Crystal	Symmetry	Theory	m$_{e}$* [mₑ]
Rb2ZrI4Br2	I4/mmm	ML-r2SCAN+rVV10	1.37
Cu5O5N	P-1	ML-r2SCAN+U	3.0
La$_{8}$ZnTi$_{4}$O$_{20}$	Pm, #6	ML-DFT-r2SCAN	4.0
K$_{3}$Rb$_{2}$ZnCdAs$_{3}$	I-4m2, #119	ML-r2SCAN+rVV10	0.193
CsKVSe3	C2/m	ML-r2SCAN+rVV10	3.6
Ca3PbSe4	R-3m	ML-r2SCAN+rVV10	0.44
PdSnS4	P2/m	ML-r2SCAN, without spin-orbit coupling, over all directions	0.62
K2NaTaCl6	Fm-3m	ML-r2SCAN+U+rVV10	3.3
HgMg$_{4}$Se$_{5}$	R3m, #160	ML-r2SCAN+rVV10, without spin-orbit coupling, over all directions	0.189
Cs$_{2}$Li$_{18}$Co$_{2}$O$_{17}$	P1, #1	ML-DFT-r2SCAN	17.5
NiMgO$_{2}$	Cmme, #67	ML-DFT-r2SCAN	2.65
Ho2ZnO4	Cmc21	ML-DFT-r2SCAN	0.45
Rb$_{2}$NaUBr$_{6}$	P2$_{1}$/c, #14	ML-r2SCAN+U+rVV10	3.9
InOCl	Pca2$_{1}$, #29	ML-r2SCAN+rVV10	0.31
CaSi7N10	Pc	ML-DFT-r2SCAN	0.55
Tl$_{2}$LaBiSe$_{4}$	P2/m, #10	ML-r2SCAN+rVV10	0.214
Hg$_{9}$H$_{10}$ClIO$_{2}$	P-1, #2	ML-r2SCAN+rVV10	0.42
PrY3S6	P6122	ML-DFT-r2SCAN	0.79
C$_{18}$H$_{10}$F$_{12}$I$_{2}$P$_{2}$	P-1, #2	ML-r2SCAN+rVV10	4.1
SnK2Br6	C2/m	ML-r2SCAN+rVV10	0.60
AgMoSe$_{2}$(AsSe$_{4}$)	P2$_{1}$, #4	ML-DFT-r2SCAN	1.12
FrTaSBr$_{4}$	C2, #5	ML-r2SCAN+rVV10	1.75
C$_{9}$H$_{18}$N$_{4}$O$_{6}$	P1, #1	ML-DFT-r2SCAN	8.7
In3BiS6	P-1	ML-HSE06 with spin-orbit coupling where it matters, over all directions	0.51